Rough figures, taken from calculations and perturbed at random

Formula & System & Method & Remark & Binding energy for all-neutral constituents [eV] \\
\hline
polar orthorhombic HfO2 & nearest-neighbor pair of a Hf vacancy and Ti in place of one Hf atom & approximate HSE06 & the host may rearrange around Ti_Hf–v_Hf(0); Ti_Hf–v_Hf can rearrange into a lower defect; v_Hf(0) can rearrange into a lower defect; the host may rearrange around v_Hf(0); v_Hf can rearrange into a lower defect & 0.86 \\